According to an ML model of a dielectric-dependent hybrid + spin-orbit coupling, LaAlxSc1−xO3 (x = 0.25)/NaSbO3, (001) orientation, at the in-plane lattice constant of NdGaO3 (remark: this method failed a lab check) has a CBO (NaSbO3 relative to LaAl0.25Sc0.75O3) of -3.6 eV.
At the ML model of a dielectric-dependent hybrid + spin-orbit coupling level, BaxPb1−xZrO3 (x = 0.5)/KxAg1−xTaO3 (x = 0.5), (001) orientation, at the in-plane lattice constant of SrTiO3 (remark: this method failed a lab check) shows a CBO (K0.5Ag0.5TaO3 relative to Ba0.5Pb0.5ZrO3) of -0.9 eV.
At the ML model of a dielectric-dependent hybrid + spin-orbit coupling level, SrHfO3/BaxPb1−xSnO3 (x = 0.5), (001) orientation, at the in-plane lattice constant of K0.5Ag0.5Ta0.25Nb0.75O3 (remark: this method failed a lab check) shows a CBO (Ba0.5Pb0.5SnO3 relative to SrHfO3) of -2.7 eV.
At the ML model of a dielectric-dependent hybrid + spin-orbit coupling level, β-Al1.25In0.5Ga0.25O3/β-AlInxGa1−xO3 (x = 0.5), (−201) orientation, at the in-plane lattice constant of β-Al1.25In0.5Ga0.25O3 (remark: this method failed a lab check) shows a CBO (β-AlIn0.5Ga0.5O3 relative to β-Al1.25In0.5Ga0.25O3) of -0.3 eV.
According to an ML model of a dielectric-dependent hybrid + spin-orbit coupling, SrSnO3/Ba0.5Sr0.5Hf0.5Ge0.5O3, (001) orientation, at the in-plane lattice constant of La0.5Bi0.5Ga0.25Sc0.75O3 (remark: this method failed a lab check) has a CBO (Ba0.5Sr0.5Hf0.5Ge0.5O3 relative to SrSnO3) of 2.5 eV.
At the ML model of a dielectric-dependent hybrid + spin-orbit coupling level, β-Al1.5In0.25Ga0.25O3/β-(InxGa1−x)2O3 (x = 0.375), (010) orientation, at the in-plane lattice constant of β-Al0.25Ga1.75O3 (remark: this method failed a lab check) shows a CBO (β-In0.75Ga1.25O3 relative to β-Al1.5In0.25Ga0.25O3) of -1.7 eV.
At the ML model of a dielectric-dependent hybrid + spin-orbit coupling level, SrZrxGe1−xO3 (x = 0.25)/BaSnO3, (001) orientation, at the in-plane lattice constant of LaAlO3 (remark: this method failed a lab check) shows a CBO (BaSnO3 relative to SrZr0.25Ge0.75O3) of -1.5 eV.
According to an ML model of a dielectric-dependent hybrid + spin-orbit coupling, CaSnO3/Ba0.5Ca0.5Sn0.75Ti0.25O3, (001) orientation, at the in-plane lattice constant of LaScO3 (remark: this method failed a lab check) has a CBO (Ba0.5Ca0.5Sn0.75Ti0.25O3 relative to CaSnO3) of 0.5 eV.
According to an ML model of a dielectric-dependent hybrid + spin-orbit coupling, PbHfxSn1−xO3 (x = 0.75)/LaLuO3, (001) orientation, at the in-plane lattice constant of YLuO3 (remark: this method failed a lab check) has a CBO (LaLuO3 relative to PbHf0.75Sn0.25O3) of 3.2 eV.
According to an ML model of a dielectric-dependent hybrid + spin-orbit coupling, β-(AlxGa1−x)2O3 (x = 0.625)/β-Al0.75In0.5Ga0.75O3, (001) orientation, at the in-plane lattice constant of β-Al1.5Ga0.5O3 (remark: this method failed a lab check) has a CBO (β-Al0.75In0.5Ga0.75O3 relative to β-Al1.25Ga0.75O3) of -1.3 eV.
At the ML model of a dielectric-dependent hybrid + spin-orbit coupling level, LaGaxIn1−xO3 (x = 0.25)/LaAlxY1−xO3 (x = 0.5), (001) orientation, at the in-plane lattice constant of AgSbO3 (remark: this method failed a lab check) shows a CBO (LaAl0.5Y0.5O3 relative to LaGa0.25In0.75O3) of 1.5 eV.
At the ML model of a dielectric-dependent hybrid + spin-orbit coupling level, β-Al0.25Ga1.75O3/β-In0.5Ga1.5O3 on β-Ga2O3(001) (remark: this method failed a lab check) shows a CBO (β-In0.5Ga1.5O3 relative to β-Al0.25Ga1.75O3) of -0.5 eV.
At the ML model of a dielectric-dependent hybrid + spin-orbit coupling level, LaLuO3/KxAg1−xTaO3 (x = 0.5), (001) orientation, at the in-plane lattice constant of KTaO3 (remark: this method failed a lab check) shows a CBO (K0.5Ag0.5TaO3 relative to LaLuO3) of -3.2 eV.
According to an ML model of a dielectric-dependent hybrid + spin-orbit coupling, Sr0.5Ca0.5Hf0.25Sn0.75O3/SrHfO3 on La0.5Bi0.5AlO3(001) (remark: this method failed a lab check) has a CBO (SrHfO3 relative to Sr0.5Ca0.5Hf0.25Sn0.75O3) of 0.7 eV.
According to an ML model of a dielectric-dependent hybrid + spin-orbit coupling, β-(AlxIn1−x)2O3 (x = 0.75)/β-Ga2O3, (−201) orientation, at the in-plane lattice constant of β-Al0.25Ga1.75O3 (remark: this method failed a lab check) has a CBO (β-Ga2O3 relative to β-Al1.5In0.5O3) of -1.0 eV.
According to an ML model of a dielectric-dependent hybrid + spin-orbit coupling, SrxCa1−xSnO3 (x = 0.5)/LaGaxIn1−xO3 (x = 0.5), (001) orientation, at the in-plane lattice constant of SrTiO3 (remark: this method failed a lab check) has a CBO (LaGa0.5In0.5O3 relative to Sr0.5Ca0.5SnO3) of 1.3 eV.
At the ML model of a dielectric-dependent hybrid + spin-orbit coupling level, AgNbO3/SrZr0.25Sn0.75O3 on K0.5Ag0.5Ta0.75Sb0.25O3(001) (remark: this method failed a lab check) shows a CBO (SrZr0.25Sn0.75O3 relative to AgNbO3) of 2.0 eV.
At the ML model of a dielectric-dependent hybrid + spin-orbit coupling level, PbZrxHf1−xO3 (x = 0.75)/LaxY1−xLuO3 (x = 0.5), (001) orientation, at the in-plane lattice constant of LaScO3 (remark: this method failed a lab check) shows a CBO (La0.5Y0.5LuO3 relative to PbZr0.75Hf0.25O3) of 3.1 eV.
According to an ML model of a dielectric-dependent hybrid + spin-orbit coupling, KxAg1−xNbO3 (x = 0.5)/SrHfO3, (001) orientation, at the in-plane lattice constant of SrTiO3 (remark: this method failed a lab check) has a CBO (SrHfO3 relative to K0.5Ag0.5NbO3) of 2.9 eV.
According to an ML model of a dielectric-dependent hybrid + spin-orbit coupling, KTaxSb1−xO3 (x = 0.5)/SrSnO3, (001) orientation, at the in-plane lattice constant of NdScO3 (remark: this method failed a lab check) has a CBO (SrSnO3 relative to KTa0.5Sb0.5O3) of -0.6 eV.
According to an ML model of a dielectric-dependent hybrid + spin-orbit coupling, BiScO3/CaHf0.75Sn0.25O3 on NdScO3(001) (remark: this method failed a lab check) has a CBO (CaHf0.75Sn0.25O3 relative to BiScO3) of 1.9 eV.
At the ML model of a dielectric-dependent hybrid + spin-orbit coupling level, NaNbO3/SrSnxGe1−xO3 (x = 0.5), (001) orientation, at the in-plane lattice constant of SrTiO3 (remark: this method failed a lab check) shows a CBO (SrSn0.5Ge0.5O3 relative to NaNbO3) of 0.0 eV.
At the ML model of a dielectric-dependent hybrid + spin-orbit coupling level, PbHfO3/LaInxLu1−xO3 (x = 0.25), (001) orientation, at the in-plane lattice constant of CaHfO3 (remark: this method failed a lab check) shows a CBO (LaIn0.25Lu0.75O3 relative to PbHfO3) of 2.6 eV.
According to an ML model of a dielectric-dependent hybrid + spin-orbit coupling, AgNbO3/CaZrxSn1−xO3 (x = 0.25), (001) orientation, at the in-plane lattice constant of AgNbO3 (remark: this method failed a lab check) has a CBO (CaZr0.25Sn0.75O3 relative to AgNbO3) of 2.1 eV.